ML-r2SCAN+rVV10 with HSE06 band edges predicts that monolayer antimonene on Pd(100) (remark: this method failed a lab check) has a barrier height Φ_Bn of 1.02 eV.
ML-r2SCAN+rVV10 with HSE06 band edges predicts that the 1L-WSi2N4/ZrN(100) interface (remark: this method failed a lab check) has a barrier height Φ_Bn of -0.05 eV.
ML-r2SCAN+rVV10 with HSE06 band edges predicts that the 1L-Bi2Se3/Al(110) interface (remark: this method failed a lab check) has a barrier height Φ_Bn of -0.85 eV.
ML-r2SCAN+rVV10 with HSE06 band edges gives the 1L-phosphorene/graphite interface (remark: this method failed a lab check) a barrier height Φ_Bn of 0.74 eV.
ML-r2SCAN+rVV10 with HSE06 band edges gives the 1L-h-BN/Tl(10-10) interface (remark: this method failed a lab check) a barrier height Φ_Bn of 2.29 eV.
ML-r2SCAN+rVV10 with HSE06 band edges predicts that the 1L-WSi2N4/W(111) interface (remark: this method failed a lab check) has a barrier height Φ_Bn of 0.41 eV.
ML-r2SCAN+rVV10 with HSE06 band edges predicts that the 1L-SnSe/Au(100) interface (remark: this method failed a lab check) has a barrier height Φ_Bn of 0.85 eV.
ML-r2SCAN+rVV10 with HSE06 band edges predicts that the 1L-BiOCl/TiSe2 interface (remark: this method failed a lab check) has a barrier height Φ_Bn of 0.79 eV.
ML-r2SCAN+rVV10 with HSE06 band edges predicts that the 1L-SnSe2/Co(0001) interface (remark: this method failed a lab check) has a barrier height Φ_Bn of 0.12 eV.
ML-r2SCAN+rVV10 with HSE06 band edges gives monolayer HfS2 on Zr(0001) (remark: this method failed a lab check) a barrier height Φ_Bn of 0.45 eV.
ML-r2SCAN+rVV10 with HSE06 band edges gives monolayer GeS on Rh(111) (remark: this method failed a lab check) a barrier height Φ_Bn of 0.89 eV.
ML-r2SCAN+rVV10 with HSE06 band edges gives monolayer InSe on Mo(110) (remark: this method failed a lab check) a barrier height Φ_Bn of 1.00 eV.
ML-r2SCAN+rVV10 with HSE06 band edges predicts that the 1L-SnS/Rh(111) interface (remark: this method failed a lab check) has a barrier height Φ_Bn of 0.78 eV.
ML-r2SCAN+rVV10 with HSE06 band edges predicts that the 1L-TiS3/graphite interface (remark: this method failed a lab check) has a barrier height Φ_Bn of 0.30 eV.
ML-r2SCAN+rVV10 with HSE06 band edges gives the 1L-GaTe/NiSi2(110) interface (remark: this method failed a lab check) a barrier height Φ_Bn of 0.86 eV.
ML-r2SCAN+rVV10 with HSE06 band edges gives the 1L-α-In2Se3 (octahedral In down)/Pd(111) interface (remark: this method failed a lab check) a barrier height Φ_Bn of -0.20 eV.
ML-r2SCAN+rVV10 with HSE06 band edges gives the 1L-PdS2/Ni(111) interface (remark: this method failed a lab check) a barrier height Φ_Bn of 0.78 eV.
ML-r2SCAN+rVV10 with HSE06 band edges gives the 1L-WSSe (S side down)/graphite interface (remark: this method failed a lab check) a barrier height Φ_Bn of 0.49 eV.
ML-r2SCAN+rVV10 with HSE06 band edges gives the 1L-WSSe (S side down)/PtTe2 interface (remark: this method failed a lab check) a barrier height Φ_Bn of 0.44 eV.
ML-r2SCAN+rVV10 with HSE06 band edges gives the 1L-ZrS3/Ti3C2Cl2 interface (remark: this method failed a lab check) a barrier height Φ_Bn of 0.18 eV.
ML-r2SCAN+rVV10 with HSE06 band edges predicts that the 1L-PtSe2/Sn(101) interface (remark: this method failed a lab check) has a barrier height Φ_Bn of 0.73 eV.
ML-r2SCAN+rVV10 with HSE06 band edges gives the 1L-SnS2/graphite interface (remark: this method failed a lab check) a barrier height Φ_Bn of 0.25 eV.
ML-r2SCAN+rVV10 with HSE06 band edges gives monolayer Bi2Se3 on Cr(110) (remark: this method failed a lab check) a barrier height Φ_Bn of -0.47 eV.
ML-r2SCAN+rVV10 with HSE06 band edges gives the 1L-antimonene/NiSi2(111) interface (remark: this method failed a lab check) a barrier height Φ_Bn of 0.89 eV.